| formula | symmetry | case | theory | valence band maximum below the vacuum level [eV] |
|---|---|---|---|---|
| Cu₂PbSO | Pnma, no. 62 | (001) slab, from the bulk band edges | ML-r2SCAN | 4.26 |
| YTaO4 | P2/c | (111) surface, from the bulk band edges | ML-r2SCAN | 7.47 |
| PdGeF₆ | R-3, no. 148 | (10-11) slab, from the bulk band edges | ML-r2SCAN | 9.11 |
| CuAl3P2Se2 | P-4m2 | (001) surface, from the bulk band edges | ML-HSE06 | 5.50 |
| Al₄Bi₂Se₆S | P2₁/c, no. 14 | (001) slab, from the bulk band edges | ML-r2SCAN+rVV10 | 5.56 |
| Sc₂S₃ | C2/m, no. 12 | (10-1) slab, from the bulk band edges | ML-HSE06 | 6.20 |
| Sr₃Ga₃Ge₂NbO₁₄ | P321, no. 150 | (10-10) slab, from the bulk band edges | ML-r2SCAN | 7.40 |
| RbTiSe₂ | C2/c, no. 15 | (100) slab, from the bulk band edges | ML-HSE06 | 4.20 |
| CsLaSiO4 | P212121 | (011) surface, from the bulk band edges | ML-r2SCAN | 4.80 |
| CoV₅O₁₂ | P6₃/m, no. 176 | (20-21) slab, from the bulk band edges | ML-r2SCAN | 6.79 |
| AgAlO2 | P1 | (101) surface, from the bulk band edges | ML-r2SCAN | 5.92 |
| SrSeF₆ | Fm-3m, no. 225 | (100) slab, from the bulk band edges | ML-HSE06 | 8.40 |
| TlSiTe₃ | R-3, no. 148 | (10-14) slab, from the bulk band edges | ML-HSE06 | 5.36 |
| Tl₄P₂O₇ | P-3m1, no. 164 | (10-11) slab, from the bulk band edges | ML-HSE06 | 6.02 |
| CaNb2O6 | C2/m | (20-1) surface, from the bulk band edges | ML-r2SCAN | 8.75 |
| ScSbS₄ | P-1, no. 2 | (01-1) slab, from the bulk band edges | ML-r2SCAN+rVV10 | 6.42 |
| MgSi₂O₅ | Cmme, no. 67 | (021) slab, from the bulk band edges | ML-r2SCAN+U | 8.24 |
| ZrO(SO₄) | Pnma, no. 62 | (101) slab, from the bulk band edges | ML-HSE06 | 9.91 |
| C8HS4O2Rb | P21/c | (100) surface, from the bulk band edges | ML-HSE06 | 5.25 |
| K₂Au₂SnS₄ | P-1, no. 2 | (211) slab, from the bulk band edges | ML-HSE06 | 5.73 |
| ordered ZnTe₀.₂S₀.₈ | P4/nmm, no. 129 | (102) slab, from the bulk band edges | ML-HSE06 | 5.58 |
| GaTaO₄ | Cmcm, no. 63 | (001) slab, from the bulk band edges | ML-r2SCAN | 7.20 |
| BiS₂ | P2₁, no. 4 | (101) slab, from the bulk band edges | ML-HSE06 | 5.60 |
| Ca3BiN | Pm-3m | (110) surface, from the bulk band edges | ML-HSE06 | 1.88 |
| RhAlS | Pca2₁, no. 29 | (012) slab, from the bulk band edges | ML-HSE06 | 5.43 |
| SrAlO(AsO₃) | Ccc2, no. 37 | (010) slab, from the bulk band edges | ML-r2SCAN | 5.61 |
| LuAsO₄ | C2, no. 5 | (30-1) slab, from the bulk band edges | ML-r2SCAN | 8.16 |
| FrY₂CuS₄ | Cmcm, no. 63 | (221) slab, from the bulk band edges | ML-HSE06 | 4.80 |
| GeSi₂S₆ | I-42d, no. 122 | (100) slab, from the bulk band edges | ML-r2SCAN | 6.91 |
| CdGa₁₈P₁₈S | R3, no. 146 | (21-31) slab, from the bulk band edges | ML-HSE06 | 5.66 |
| CdZn4O5 | I-4m2 | (114) surface, from the bulk band edges | ML-r2SCAN | 5.92 |
| MgAl₂SnO₆ | P1, no. 1 | (010) slab, from the bulk band edges | ML-r2SCAN | 7.51 |